| crystal | space group | system | functional | remark | result |
|---|---|---|---|---|---|
| TaSmNaCsO5 | P4/nmm, tetragonal | at a temperature of 300 K | ML-r²SCAN | - | isotopically pure lattice thermal conductivity 2.83 W/(m K) |
| YPt4In4 | P63/mmc | - | ML-r²SCAN | - | resistivity at 300 K 13.0 μΩ cm |
| ScAsO4 | I41md, tetragonal | - | ML-r²SCAN | - | electronic permittivity 4.64 |
| glassy Si32.2Ti3.6O49.4N14.8 | - | - | ML-r2SCAN+rVV10 | a learned potential made the glass | formation energy -2.47 eV/atom |
| glassy ZrSnSiS (atomic ratio Zr:Sn:Si:S = 28:27:24:21) | - | - | ML-r2SCAN+rVV10 | a learned potential made the glass | formation energy -0.50 eV/atom |
| HgCdTe2 (100) [zincblende (110)] covered by Na2S (110) | - | - | ML-r2SCAN+rVV10 with HSE06 band edges | - | valence offset (film less substrate) -1.64 eV |
| Pb3Sc5 | P63/mcm, hexagonal | (0001) face | ML-r2SCAN+rVV10 | - | work function 3.03 eV |
| MgSeO3 | Pnma, orthorhombic | - | ML-r2SCAN+U and HSE06 | - | electronic permittivity 3.43 |
| Zn3VO6 | R-3 | - | ML-r2SCAN+U | - | mean linear thermal expansion at 300 K 11.4 ppm/K |
| Ba12VCuO16 | Fmm2 | - | ML-r²SCAN | - | predicted band gap 0.93 eV |
| glassy GaAsSe (atomic ratio Ga:As:Se = 11:20:69) | - | - | an ML model of a learned potential | - | density 4.34 g/cm³ |
| Mg2Ge2AsP3 | P3c1, trigonal | (01-12) face, from the bulk band edges | ML-HSE06 | - | ionization potential 5.28 eV |
| In2Ca2SeO4 | P-3m1, trigonal | (0001) face | ML-r2SCAN+rVV10 | - | surface energy 0.46 J/m² |
| beta-Lu2Si2O7 | - | Ga_Lu | ML-r2SCAN with HSE06 band edges | further charges may be stable | transition level above valence band (+1/0) 0.89 eV |
| NbCaSr2O6 | Fm-3m, cubic | oxygen diffusion via vacancies, ion charge: -2, path: the easiest | ML-r2SCAN on a learned potential's paths | - | migration barrier 0.73 eV |
| NbSrO3 | Pm-3m, cubic | (211) face | ML-r2SCAN+rVV10 | - | surface energy 1.64 J/m² |
| RuAl (110)–ilmenite-type MgTiO3 (10−14) interface | - | - | ML-r2SCAN+rVV10 with HSE06 band edges | - | electron barrier 1.17 eV |
| Pa2SiC2 | I4/mmm, tetragonal | - | ML-r²SCAN | - | mean linear thermal expansion at 300 K 6.5 ppm/K |
| GaN covered by a-Sb0.8Ho0.2O2.3 | - | - | ML-r2SCAN with hybrid band edges | a learned potential made the glass; this method failed a lab check; 4f levels left out | electron barrier -0.28 eV |
| ZnSn5P6 | C2/m | - | ML-PBEsol | - | energy of formation -0.05 eV per atom |
| Al8GaIn7As16 | P-4, tetragonal | (112) face, from the bulk band edges | ML-r²SCAN | - | ionization potential 5.33 eV |
| a-Al2O3 with an Ir3Ag metal gate, interfacial oxygen 7 nm⁻² | - | - | ML-r²SCAN | a learned potential made the glass; this method failed a lab check | effective work function 6.05 eV |
| Au2Pd4Sc3 | P-3m1, trigonal | - | ML-r²SCAN | - | bulk modulus 136 GPa |
| MgCu2SiSe3Te | Cm, monoclinic | - | ML-HSE06 | - | predicted band gap 1.85 eV |
| glassy Si30.1Nb2Mg1.3O66.6 | - | - | ML-r²SCAN | a learned potential made the glass | static dielectric constant 4.34 |
| Al(111) on SnO2-ended BaSnO3(001) (cubic perovskite structure) | - | - | ML-r2SCAN+rVV10 with HSE06 band edges | - | electron barrier -0.53 eV |
| C8H7F3O | P212121 | interstitial F | ML-r2SCAN+rVV10 with HSE06 band edges | further charges may be stable | transition level above valence band (0/-1) 2.55 eV |
| RaTa2Br12 | P-1 | - | ML-r2SCAN+rVV10 | - | predicted band gap 2.30 eV |
| SrCdSb | C2/m | - | ML-r2SCAN and r2SCAN+rVV10 | - | static permittivity 19.6 |
| Lu12Y3Sb3Se11 | I4mm, tetragonal | - | ML-r2SCAN+rVV10 | - | shear modulus 46.3 GPa |
| CsRb3Ba4Co2Nb6O24 | R3m | - | ML-PBEsol+U | - | static permittivity 61.9 |
| WCrBaO6 | C2, monoclinic | - | ML-r2SCAN+U and HSE06 | - | static permittivity 19.3 |